# Surrogate-model predictions for possibly hypothetical materials (not calculations)

Bi$_3$Mn$_2$TaF$_{24}$ (space group P$\bar{1}$) / ML-r2SCAN+rVV10 / phonon zero-point energy E$_{ZP}$: 51.9 meV per atom
CaSeO$_4$ (calcium selenate) (space group P2$_1$/c) / ML-r2SCAN / phonon zero-point energy E$_{ZP}$: 71.6 meV per atom
Ho$_5$Ge$_3$C (space group P6$_3$/mcm) / ML-r2SCAN / phonon zero-point energy E$_{ZP}$: 29.6 meV per atom
CdCu$_2$GeO$_4$ (space group Pnma) / ML-r2SCAN / phonon zero-point energy E$_{ZP}$: 58.1 meV per atom
Sn$_2$MgBeAs$_4$ (space group I$\bar{4}$) / ML-r2SCAN / phonon zero-point energy E$_{ZP}$: 37.7 meV per atom
ZrK$_2$Ge$_2$O$_7$ (space group C2/c) / ML-r2SCAN / phonon zero-point energy E$_{ZP}$: 64.6 meV per atom
CaPdY$_2$O$_6$ (space group Pm) / ML-r2SCAN / phonon zero-point energy E$_{ZP}$: 62.4 meV per atom
Bi$_2$Ra$_2$O$_2$S$_3$ (space group C2/m) / ML-r2SCAN / phonon zero-point energy E$_{ZP}$: 32.2 meV per atom
ZnHf$_2$CaO$_6$ (space group P23) / ML-r2SCAN / phonon zero-point energy E$_{ZP}$: 60.9 meV per atom
CaCs$_2$S$_4$ (space group C2/m) / ML-r2SCAN+rVV10 / phonon zero-point energy E$_{ZP}$: 29.2 meV per atom
In$_4$AuLi$_3$S$_8$ (space group P$\bar{4}$) / ML-r2SCAN+rVV10 / phonon zero-point energy E$_{ZP}$: 40.0 meV per atom
Si3BP5 (space group P63/mmc) / ML-r2SCAN+rVV10 / phonon zero-point energy E$_{ZP}$: 64.0 meV per atom
V$_4$CdO$_{10}$ (space group Pmm2) / ML-r2SCAN+U / phonon zero-point energy E$_{ZP}$: 74.0 meV per atom
CuSr$_2$F$_6$ (space group Cmce) / ML-r2SCAN / phonon zero-point energy E$_{ZP}$: 43.8 meV per atom
NaClF$_6$ (space group C2/m) / ML-r2SCAN / phonon zero-point energy E$_{ZP}$: 48.6 meV per atom
ScNi4P3 (space group P4/mmm) / ML-r2SCAN+rVV10 / phonon zero-point energy E$_{ZP}$: 43.4 meV per atom
TiAs$_4$F$_{18}$ (space group Pmna) / ML-r2SCAN+U+rVV10 / phonon zero-point energy E$_{ZP}$: 57.8 meV per atom
Na2S2 (space group P-62m) / ML-r2SCAN+rVV10 / phonon zero-point energy E$_{ZP}$: 33.5 meV per atom
BeAl4S7 (space group Pmn21) / ML-r2SCAN+rVV10 / phonon zero-point energy E$_{ZP}$: 56.4 meV per atom
CdGeAsP (space group R3m) / ML-r2SCAN / phonon zero-point energy E$_{ZP}$: 33.8 meV per atom
Co7MoN4 (space group P63/mmc) / ML-r2SCAN / phonon zero-point energy E$_{ZP}$: 58.1 meV per atom
In$_{10}$Nb$_2$Nd$_6$SrO$_{30}$ (space group Pc) / ML-r2SCAN / phonon zero-point energy E$_{ZP}$: 58.0 meV per atom
CrSrTeO$_6$ (space group C2) / ML-r2SCAN / phonon zero-point energy E$_{ZP}$: 71.0 meV per atom
Rh$_2$ZnC$_6$ (space group Amm2) / ML-r2SCAN / phonon zero-point energy E$_{ZP}$: 102 meV per atom
MgGe$_4$Se$_5$ (space group R$\bar{3}$m) / ML-r2SCAN+rVV10 / phonon zero-point energy E$_{ZP}$: 22.8 meV per atom
Mn3(AsO4)2 (space group P21/c) / ML-r2SCAN+U / phonon zero-point energy E$_{ZP}$: 68.2 meV per atom
Fe2Mo3S6O2 (space group R3m) / ML-r2SCAN+U / phonon zero-point energy E$_{ZP}$: 53.2 meV per atom
Cr$_2$AcNaO$_8$ (space group I$\bar{4}$m2) / ML-r2SCAN / phonon zero-point energy E$_{ZP}$: 70.1 meV per atom
hexagonal CaPtH6 (space group P63mc) / ML-r2SCAN / phonon zero-point energy E$_{ZP}$: 174 meV per atom
Ba$_2$SiTe$_4$ (space group P2$_1$/m) / ML-r2SCAN+rVV10 / phonon zero-point energy E$_{ZP}$: 21.4 meV per atom
ScKCs$_2$F$_6$ (space group Fm$\bar{3}$m) / ML-r2SCAN / phonon zero-point energy E$_{ZP}$: 36.4 meV per atom
CsSbB$_2$O$_6$ (space group Cc) / ML-r2SCAN / phonon zero-point energy E$_{ZP}$: 96 meV per atom